Estimates from a network trained on simulations (not first-principles results).

## Ti3Cu2Rh (space group P4/mmm)
ML-DFT-r2SCAN results
magnon bandwidth: 455 meV

## Al5Sb3Se2S (space group Pmm2)
ML-DFT-r2SCAN results
largest harvesting figure: 0.28 GPa

## GdMoO4Br (space group P-1)
ML-DFT-r2SCAN results
vibrational free energy (1000 K): -298 meV/atom

## Ba2Pt2GaAl (space group Ibam)
ML-DFT-r2SCAN results
interband ε2 (1 eV): 20.4